Surrogate-model predictions

Q: What does estimated HSE06 give for a defect pair of a K substitutional on Si and a vanadium interstitial defect in alpha-quartz SiO2 (P3221)?
A: The complex binding energy (> 0 is attractive) for K_Si⁻² + vanadium_i⁺² -> (K_Si–vanadium_i)⁰ is 4.23 eV.

Task: estimate the ML-estimated HSE06 result for interstitial Hf next to interstitial Ni in monoclinic HfO2.
Answer: equilibrium binding energy at the host's own trapped hole's level -3.92 eV

Task: estimate the ML-HSE06 result for a complex of an Ag atom occupying an In site and N substituting for O in c-In2O3.
Answer: binding energy of the +2 complex 3.37 eV

Q: What does ML-predicted HSE06 give for Si on the Sn sublattice directly beside substitutional Ga on the O site in romarchite (SnO) (remark: shallow levels aren't counted)?
A: The E_C − ε(+3/+1) is 0.32 eV.